{"formula": "YCaNi(001) surface", "sg": "P2_1/m", "xc": "ML-RPBE", "adsorption energy of CO calculated with the RPBE functional [eV]": -1.2}
{"formula": "Tb3Mn2Ge3(010) surface", "sg": "Cmcm", "xc": "an ML model of the study of adsorption in HSE06+D4 (starting from r²SCAN+rVV10's structures)", "E_ads(O) from HSE06+D4 [eV]": -1.8}